Surrogate-model predictions for known or invented materials

ML-r²SCAN gives BaRh13 [Fm-3c] an unscreened Drude ħω_p of 5.1 eV.

ML-r²SCAN predicts that Y3BaS2 [Immm] has an unscreened Drude ħω_p of 2.5 eV.